Values estimated by a neural network for materials that may not exist.

ML-DFT (r2SCAN) run on GeO5S (#10), 300 K finished: constant-volume heat capacity = 2.3 MJ/(m³ K)
ML-r2SCAN+rVV10 run on TaBaCsS4 (#11), 300 K finished: constant-volume heat capacity = 1.2 MJ/(m³ K)
ML-DFT (r2SCAN) run on SrCsH3 (#221), 300 K finished: constant-volume heat capacity = 1.2 MJ/(m³ K)
ML-DFT (r2SCAN) run on PbAg2O3 (#36), 300 K finished: constant-volume heat capacity = 2.2 MJ/(m³ K)
ML-r2SCAN+rVV10 run on PtTeO4 (#12), 300 K finished: constant-volume heat capacity = 2.3 MJ/(m³ K)
ML-DFT (r2SCAN) run on BaLa2Fe2O7 (P3m1), at 300 K finished: constant-volume heat capacity = 2.6 MJ/(m³ K)
ML-DFT (r2SCAN) run on WBe2Se4 (#1), 300 K finished: constant-volume heat capacity = 1.8 MJ/(m³ K)
ML-r2SCAN+U run on CdCa5O6 (#12), 300 K finished: constant-volume heat capacity = 2.6 MJ/(m³ K)
ML-DFT (r2SCAN) run on HgMg3Te4 (#2), 300 K finished: constant-volume heat capacity = 1.2 MJ/(m³ K)
ML-DFT (r2SCAN) run on CuSr2PO (#11), 300 K finished: constant-volume heat capacity = 1.9 MJ/(m³ K)
ML-DFT (r2SCAN) run on Cu2BaF7 (#15), 300 K finished: constant-volume heat capacity = 2.8 MJ/(m³ K)
ML-r2SCAN+U run on CaSb2MnO6 (#146), 300 K finished: constant-volume heat capacity = 2.4 MJ/(m³ K)
ML-r2SCAN+U run on NiMnFe2O6 (R3), at 300 K finished: constant-volume heat capacity = 3.2 MJ/(m³ K)
ML-DFT (r2SCAN) run on Sr3YB3O9 (#148), 300 K finished: constant-volume heat capacity = 2.2 MJ/(m³ K)
ML-DFT (r2SCAN) run on Sc2MnZn2S6 (#12), 300 K finished: constant-volume heat capacity = 1.9 MJ/(m³ K)
ML-DFT (r2SCAN) run on ZnNaF3 (#63), 300 K finished: constant-volume heat capacity = 3.1 MJ/(m³ K)
ML-DFT (r2SCAN) run on SrMgZnP2 (P3m1), at 300 K finished: constant-volume heat capacity = 1.7 MJ/(m³ K)
ML-DFT (r2SCAN) run on VCaKO4 (#63), 300 K finished: constant-volume heat capacity = 2.2 MJ/(m³ K)
ML-DFT (r2SCAN) run on SnCaN2 (#33), 300 K finished: constant-volume heat capacity = 2.0 MJ/(m³ K)
ML-r2SCAN+rVV10 run on SnCuAs2 (#15), 300 K finished: constant-volume heat capacity = 1.8 MJ/(m³ K)
ML-DFT (r2SCAN) run on Gd2OS2 (#62), 300 K finished: constant-volume heat capacity = 1.8 MJ/(m³ K)
ML-r2SCAN+rVV10 run on SnMg3P2Se2 (#115), 300 K finished: constant-volume heat capacity = 1.5 MJ/(m³ K)
ML-DFT (r2SCAN) run on RuCuBa2O5 (#46), 300 K finished: constant-volume heat capacity = 2.4 MJ/(m³ K)
ML-DFT (r2SCAN) run on ZnGeTeO6 (#14), 300 K finished: constant-volume heat capacity = 2.8 MJ/(m³ K)
ML-DFT (r2SCAN) run on Co2Fe2Ga4O5F5 (#7), 300 K finished: constant-volume heat capacity = 2.9 MJ/(m³ K)
ML-r2SCAN+U run on Na2PrO5 (#55), 300 K finished: constant-volume heat capacity = 2.6 MJ/(m³ K)
ML-DFT (r2SCAN) run on La8TeSe3O24 (#12), 300 K finished: constant-volume heat capacity = 2.3 MJ/(m³ K)
ML-DFT (r2SCAN) run on TiK2O3 (#15), 300 K finished: constant-volume heat capacity = 2.0 MJ/(m³ K)
ML-DFT (r2SCAN) run on Bi6Se2O7 (#7), 300 K finished: constant-volume heat capacity = 1.9 MJ/(m³ K)
ML-DFT (r2SCAN) run on Sc2InBiS6 (R3), at 300 K finished: constant-volume heat capacity = 1.7 MJ/(m³ K)
ML-r2SCAN+rVV10 run on Na2GeAs2 (#72), 300 K finished: constant-volume heat capacity = 1.6 MJ/(m³ K)
ML-DFT (r2SCAN) run on Ti2ScLi3S6 (#2), 300 K finished: constant-volume heat capacity = 2.2 MJ/(m³ K)